Estimated by a model fitted to DFT

Formula, Method, Remark, Work of separation [J/m²]
CuAu(101) on NbN(001) (rock salt structure), surrogate r²SCAN+rVV10, "this method has passed no lab check, and failed one on pairs that react", 1.83
Al(001)/LaInO₃(100) interface, surrogate r²SCAN+rVV10, this method failed a lab check: a work of adhesion's change between two substrates, 1.87
cubic ZrRh₃(111) with a hexagonal Pm(0001) overlayer, surrogate r²SCAN+rVV10, -, 3.65
Pm-3m TlBr(110) on Pm-3m KTaO3(110), surrogate r²SCAN+rVV10, -, 0.84